However they are worded, all statements below give machine-learned estimates of the named method's results, not calculations or measurements. Some random noise has been added.

Estimated HSE06 | one Ba atom in place of a host Si atom and Hf substituting for Ge in adjacent positions in the SiGe, ordered as zinc blende (the real alloy is random) lattice | pairing energy (isolated neutral defects minus neutral pair, positive if bound) | 2.1 eV
This section concerns Fe at an interstitial site as a nearest neighbour of S on the Si sublattice in SiGe, whose association energy (energy released on pairing, with all species neutral) in estimated HSE06 is 0.8 eV.
For reference, the estimated HSE06 binding energy (neutral pair relative to its separate neutral parts, positive if bound) for Na at a site normally held by Ge paired with the Ag interstitial at nearest-neighbour distance in Ge (Fd-3m) is 2.88 eV.
With exchange and correlation described by estimated HSE06, the pairwise binding energy for the nearest-neighbour configuration of Fe at an interstitial site and a single Pd interstitial in silicon (remark: all defects neutral) is 0.80 eV.
For Ag at an interstitial site immediately neighbouring the Ta interstitial in silicon, the binding energy (neutral pair relative to its separate neutral parts, positive if bound) expected from estimated HSE06 is 0.56 eV.
Our estimated HSE06 estimate of the total association energy (energy released when the vacancy and all dopants come together, all species neutral) for a cluster of three Sn and one S substituted next to a vacancy in germanium is 3.8 eV.
Note that the estimated HSE06 sequential binding energy (energy with which the preformed neutral cluster holds one further neutral interstitial) for the Ag_i defect bound to a vacancy whose nearest neighbours include one N in silicon is 4.2 eV.
The estimated HSE06 data give the neutral-pair binding energy for the Cr_i defect and the Hf_i defect side by side in Ge (Fd-3m) as 1.7 eV.
Turning to a vacancy with two S and one Ga on neighbouring lattice sites in Ge (remark: all defects neutral), the estimated HSE06 total cluster binding energy amounts to 4.9 eV.
The entry for the complex formed when the S interstitial joins the dopant-decorated vacancy PV in Si (Fd-3m) records the estimated HSE06 interstitial detachment energy (cost of moving the added interstitial far from the cluster, all species neutral) as 4.9 eV.
The value we adopt for the estimated HSE06 pairing energy (isolated neutral defects minus neutral pair, positive if bound) of a single W atom replacing Si in the first coordination shell of substitutional vanadium in silicon is 2.2 eV.
With the estimated HSE06 functional, the pair stabilization energy (energy saved by combining two neutral defects into a neutral complex) for a complex of one Sr atom in place of a host Ge atom and vanadium at a site normally held by Ge at nearest-neighbour separation in SiGe, ordered as zinc blende (the real alloy is random) works out to about 2.0 eV.
What does estimated HSE06 give for the binding energy (cost of moving the two defects far apart, all species neutral) of interstitial Co paired with Cd on the Si sublattice at nearest-neighbour distance in silicon? about 1.6 eV.
